The numbers that follow are not calculations or measurements: all are machine-learned estimates of what the specified method would give. Some random noise has been added.

If you need the relaxed work of separation (impurity left on the energetically preferred surface) for an overlayer of Co(0001) on N-ended MoN(11-20) (δ-MoN structure) with a sheet density of 1.2e15 Cl atoms per cm² at the buried interface (remark: not checked against measurements), ML-estimated r2SCAN gives about 0.89 J/m².
Question: For the nearest-neighbour configuration of one Te atom in place of a host O atom and the Ag interstitial in hafnon, HfSiO4, what is the pair binding strength (energy by which the neutral pair lies below its separate neutral constituents) in ML-estimated HSE06? Answer: 0.49 eV.
Using ML-estimated r2SCAN, we find that the work of separation (relaxed, with the impurity staying on whichever surface gives the lower energy) for Cu(111) on SnO2(101) (rutile structure) with 7.4 Si atoms per square nanometre where the two meet (remark: not checked against measurements) is 2.06 J/m².
Density functional theory with ML-estimated r2SCAN+rVV10 puts the relaxed separation energy per unit area for the Mg(0001)/B-ended aluminium diboride-type VB2(0001) interface after the addition of C impurities at 5.0e14 cm⁻² (remark: this method has passed no lab check, and failed one on pairs that react) at 2.3 J/m2.
The ML-estimated r2SCAN+rVV10 relaxed work of separation for a layer of W(110) on a substrate of LaScO3(100) (orthorhombic perovskite structure) with 6.6 N atoms per square nanometre sandwiched between them (remark: this method failed a lab check: a work of adhesion's change between two substrates) is 1.69 J/m2.
With exchange and correlation described by ML-estimated r2SCAN, the interfacial work of separation for a film of Hf(0001) on anti-CdI2-type Ta2C(01-11) with 7.7e14 atoms/cm² of Ti at the interface (remark: not checked against measurements) is 3.76 J/m2.
Applied to interstitial Cl held at a vacancy with four Ga on neighbouring lattice sites in Si, ML-estimated HSE06 gives the interstitial detachment energy (cost of moving the added interstitial far from the cluster, all species neutral) as 5.55 eV.
Turning to one F atom in an interstitial position where amorphous La2O3 meets Si(001) (remark: an idealized interface; a learned potential made the glass), the ML-estimated r2SCAN interface segregation energy (lowest-energy interface site minus semiconductor bulk site) amounts to about -1.7 eV.
In this work, the defect-pair binding energy (all species neutral, positive for attraction) for the first-neighbour pair formed by Ta substituting for Si and the Fe interstitial in SiGe at the ML-estimated HSE06 level is about 2.1 eV.
For Si on the Ge sublattice placed at the Ti5Ge3-on-Ge(001) interface (remark: an idealized interface), the segregation energy (best interface site versus semiconductor bulk, negative values favour pile-up) at the ML-estimated r2SCAN level of theory is -0.1 eV.
For a system consisting of Si-ended X1 oxyorthosilicate-type La2SiO5(010) coated with CuAu(101), with 3.2e14 F atoms per square centimetre at the boundary (remark: not checked against measurements), the ML-estimated r2SCAN film-substrate work of separation (including relaxation, with the impurity remaining on the surface where it is more stable) is 0.9 J/m2.
Turning to the Nb(110)-on-Ta2C(01-11) (anti-CdI2 structure) interface carrying O at 0.92 monolayer coverage (remark: not checked against measurements), the ML-estimated r2SCAN work of separation amounts to about 2.4 J/m².
According to ML-estimated HSE06, the trapping energy (energy released when the neutral cluster binds one more neutral interstitial) for the CV complex in Si with an extra Hf atom between lattice sites attached equals 4.9 eV.
Question: For a single Au interstitial immediately neighbouring one Zr atom in place of a host B atom in cubic BN, what is the defect-pair binding energy (all species neutral, positive for attraction) in ML-estimated HSE06? Answer: 4.4 eV.
With ML-estimated HSE06, the capture energy (drop in energy on adding one neutral interstitial to the neutral cluster) for the complex formed when a single Ta interstitial joins a vacancy whose nearest neighbours include one Ge in silicon is about 3.0 eV.
The table lists the ML-estimated HSE06 attachment energy (one extra neutral interstitial joining a neutral cluster, positive if bound) for an interstitial Al atom attached to a vacancy decorated with four In on adjacent substitutional sites in Si as about 1.71 eV.
The entry for a single N interstitial sitting between the Hf3Ge2 (U3Si2 type) film and the Ge(110) surface (remark: an idealized interface) records the ML-estimated r2SCAN energy of segregation (dopant at the optimal interface site minus dopant in the semiconductor) as -4.4 eV.
